Approximate values from a learned model for materials that may not exist (not calculations):

[ML-r2SCAN+U and HSE06] monoclinic RbLiTlF5 in P21/m, No. 11: total (electronic + ionic) dielectric constant = 7.5
[ML-r²SCAN] triclinic Ca4Mn2Se3O3 in P1, No. 1: total (electronic + ionic) dielectric constant = 14.0
[ML-r2SCAN+rVV10 and HSE06] BiSeBr in Cmce: total (electronic + ionic) dielectric constant = 33.0
[ML-PBE0] triclinic CaGd3SnAuO9 in P-1, No. 2: total (electronic + ionic) dielectric constant = 17.0
[ML-r²SCAN] monoclinic ScVO2(WO3)2 in P21/c, No. 14: total (electronic + ionic) dielectric constant = 24.6
[ML-r²SCAN] rhombohedral ordered K0.5Na0.5InO2 in R-3m, No. 166: total (electronic + ionic) dielectric constant = 9.9
[ML-HSE06] triclinic BaSb6F4(PF4)4 in P-1, No. 2: total (electronic + ionic) dielectric constant = 8.9
[ML-r2SCAN and r2SCAN+rVV10] monoclinic Os2OF8 in C2/m, No. 12: total (electronic + ionic) dielectric constant = 6.03